* Ti₂CAs in P4/mmm, (1 0 0) surface plane: ML-RPBE E_ad of N using RPBE -0.54 eV
* L10-ordered FeAu, (1 0 1) surface plane: ML-r2SCAN hydrogen adsorption energy calculated with the r²SCAN functional -0.37 eV
* HfSn₂Ge in Cmcm, (0 1 0) surface plane: an ML model of the study of adsorption in HSE06+D4 (starting from r²SCAN's structures) energy of adsorption of hydrogen from D4-corrected HSE06 0.01 eV
* Be₃SO₂ in P3m1, (11-20) surface plane: an ML model of the study of adsorption in HSE06 (starting from r²SCAN's structures) adsorption energy E_ads of Cl at the HSE06 level 0.54 eV
* Y₄IrGa₃ in P4/mmm, (1 1 3) surface plane: ML-r2SCAN r2SCAN E_ad(CO) -2.26 eV
* Ti₅ZnGa₄ in P-6m2, (10-10) surface plane: ML-r2SCAN sulfur adsorption energy calculated with the r²SCAN functional -3.13 eV
* In₂Ga₄Ni₃Sn₆ in Immm, (0 1 0) surface plane: an ML model of the study of adsorption in HSE06 (starting from r²SCAN's structures) E_ads of CO (HSE06) -0.61 eV
* MgBeO₂ in I-42d, (1 1 1) surface plane: an ML model of the study of adsorption in HSE06+D4 (starting from r²SCAN's structures) HSE06-D4 adsorption energy of CO -0.92 eV
* Ba₃Hf₄ZrPdPt₆ in Imm2, (1 1 0) surface plane: an ML model of the study of adsorption in HSE06 (starting from r²SCAN's structures) adsorption energy E_ads of O at the HSE06 level -2.46 eV
* ScNi4As2 in P42/mnm, (221) surface: ML-RPBE E_ad of H using RPBE -0.57 eV
* Ta4O5 in I4/m, (001) surface: ML-RPBE E_ads of CO (RPBE) -1.89 eV
* La3TbO6 in Cmc21, (110) surface: ML-r2SCAN r2SCAN E_ad(H₂O) -0.93 eV
* CaGe in Pnma, (2 1 0) surface plane: ML-r2SCAN fluorine adsorption energy calculated with the r²SCAN functional -2.28 eV
* Pu₂Ir₂Ga in C2/c, (1 1 -1) surface plane: ML-RPBE E_ad of N using RPBE -0.77 eV
* Ti5Nb6Si4 in C2, (10-1) surface: ML-r2SCAN sulfur adsorption energy calculated with the r²SCAN functional -3.78 eV
* Sc₅Zr₄ in I4/mmm, (1 0 0) surface plane: ML-RPBE E_ad of H using RPBE -0.86 eV